# Estimates from a network trained on simulations

ZrTi4N3 [P63/mmc] was studied in ML-r2SCAN, from the Fermi surface, where its average plasma frequency equals 3.0 eV. a rhombohedral NaLuS₂(0001)/cubic MgSe(100) junction was studied in ML-r2SCAN+rVV10 with HSE06 band edges, where its valence-band offset (NaLuS₂ minus MgSe) equals 1.4 eV. Within ML-r2SCAN, TlHSO₄ [P2₁/m] (remark: without LO-TO splitting) is found to have a maximum zone-center phonon frequency (no LO-TO splitting) of 2754 1/cm. Within ML-HSE06, LaScTe₃ [Fddd] is found to have a heat of formation of -1.6 eV/atom. MoNi₃ in contact with O-terminated diamond(001) was studied in ML-r2SCAN with HSE06 band edges (remark: this method failed a lab check), where its n-SBH equals 3.1 eV. Within ML-r2SCAN with HSE06 band edges, a substitutional Sr impurity at the K site in KTlBiF₆ [P31c] (remark: further charges may be stable) is found to have a (+1/0) donor level above the valence band of 2.9 eV. ordered CdSe₀.₄S₀.₆ [Ibam] was studied in ML-r2SCAN, where its isotopically pure average lattice thermal conductivity at room temperature (r2SCAN, BTE) equals 1.9 W/mK. Within ML-r2SCAN+rVV10, a-SiSrON (33.7 at.% Si, 2.5 at.% Sr, 51.7 at.% O and 12.1 at.% N) (remark: a learned potential made the glass) is found to have an E-modulus of 90 GPa. ScRh in contact with 6H-SiC(0001̄) was studied in ML-r2SCAN with HSE06 band edges (remark: this method failed a lab check), where its n-SBH equals 1.6 eV. amorphous Fe60W34H6 at 2.469 g/cm³ was studied in ML-r2SCAN+rVV10 (remark: a learned potential made the glass), where its per-atom formation energy equals 0.5 eV/atom. Within ML-r2SCAN+rVV10, Cs2GaAlS4 [C2] is found to have an electron band mass of 0.6 m₀. Hf3AlIn2C2 [P3m1] was studied in ML-r2SCAN, where its resistivity ρ at 300 K equals 13 micro-ohm cm. Within ML-r2SCAN, ZnAl₄As₄S [R3m] is found to have a shear modulus μ of 43 GPa. Within ML-r2SCAN+U+rVV10, Na2UTiO6 [P21/m] is found to have a predicted VBM–CBM gap of 2.3 eV. Within ML-r2SCAN, Au₅Zn₄Sb [R3̄m] is found to have a predicted VBM–CBM gap of 0.0 eV. 1L MoS₂ supported on HfSiS was studied in ML-r2SCAN+rVV10 with HSE06 band edges (remark: this method failed a lab check), where its n-SBH equals 0.7 eV.